Estimated by a model fitted to DFT

Calculations on a fcc Pt(100)/cubic GeTe(100) stack with surrogate r2SCAN+rVV10 (remark: this method failed a lab check: work of separation) yield an interface separation energy of 2.98 J/m².

With surrogate r2SCAN+rVV10, we obtain for a MAX-phase V2GaC(0001)/cubic LaRu2(111) stack an interface separation energy of 3.05 J/m².

With surrogate r2SCAN+rVV10, we obtain for a C15 ScNi2(111)/hexagonal GaS(0001) stack (remark: this method failed a lab check: work of separation) an interface separation energy of 1.37 J/m².

Calculations on P63/mmc Hf(0001) on I4/mcm Hf2Ge(112) with surrogate r2SCAN+rVV10 yield an interface separation energy of 4.19 J/m².

Calculations on a cubic SrMg(110)/tetragonal NbP(103) stack with surrogate r2SCAN+rVV10 yield an interface separation energy of 2.08 J/m².

Calculations on R-3m B13C2(0001) on I41/amd Sn(101) with surrogate r2SCAN+rVV10 yield an interface separation energy of 1.88 J/m².

With surrogate r2SCAN+rVV10, we obtain for a monoclinic Ir4Si5(100)/cubic ZnSe(110) stack (remark: this method failed a lab check: work of separation) an interface separation energy of 0.72 J/m².

Calculations on a δ-Ni2Si(101)/fcc Th(100) stack with surrogate r2SCAN+rVV10 yield an interface separation energy of 3.45 J/m².

With surrogate r2SCAN+rVV10, we obtain for a fcc Al(100)/trigonal ZrS2(0001) stack (remark: this method failed a lab check: work of separation) an interface separation energy of 0.49 J/m².

Calculations on Pm-3m TmMg(100) on R-3m RbSmO2(10-14) with surrogate r2SCAN+rVV10 (remark: this method failed a lab check: work of separation) yield an interface separation energy of 1.6 J/m².

With surrogate r2SCAN+rVV10, we obtain for Fd-3m TiW(111) [bcc (111)] on P-3m1 CaCd2As2(10-11) (remark: this method failed a lab check: work of separation) an interface separation energy of 2.53 J/m².

Calculations on R-3m MoB2(10-14) on P63/mmc Ta2GaC(0001) with surrogate r2SCAN+rVV10 yield an interface separation energy of 5.14 J/m².

With surrogate r2SCAN+rVV10, we obtain for an orthorhombic Pd7Se4(010)/hexagonal NbAu2(10-10) stack an interface separation energy of 4.07 J/m².

Calculations on a hexagonal PdTe(10-10)/tetragonal CuMnAs(001) stack with surrogate r2SCAN+rVV10 yield an interface separation energy of 1.83 J/m².

With surrogate r2SCAN+rVV10, we obtain for Im-3m W(110) on P42/mnm RuO2(101) an interface separation energy of 4.69 J/m².

With surrogate r2SCAN+rVV10, we obtain for a CrB-type NiB(111)/CsCl-type HoHg(110) stack an interface separation energy of 2.84 J/m².